Values estimated by a neural network for materials that may not exist (not calculations).

ScB2 on GaSb(110) by ML-r²SCAN → interface energy 1.2 J/m²
Si(111)–LaC₂ interface, with interfacial S by ML-r²SCAN → interface energy -0.4 J/m²
InGaAs₂(110)–Sr interface by ML-r²SCAN → interface energy -2.7 J/m²
TiAl3 on ZnTe(001) by ML-r²SCAN → interface energy 1.0 J/m²
InP(100)–Pd interface by ML-r²SCAN → interface energy -1.9 J/m²
Ge(110)–PtTe₂ interface by ML-r²SCAN → interface energy 0.6 J/m²
ScPt3 on ZnSe(110) by ML-r²SCAN → interface energy 0.7 J/m²
Rh on CdTe(001) by ML-r²SCAN → interface energy 0.9 J/m²